Estimates, from a fitted model

ML-estimated Debye temperature θ_D [K]
W₃Mg₀.₁₉Co₀.₈₁Si: 356
Al₉Co₂La: 482
Ru₂BaSb₂: 236
IrCoAs₁.₉₆Ge₀.₀₄: 324
Au₂SrAs₂: 192
Ni₅LuO₂: 347
NaAs₃Ru₄O₁₂ [Im3̄]: 426
BiFe₄Ta: 284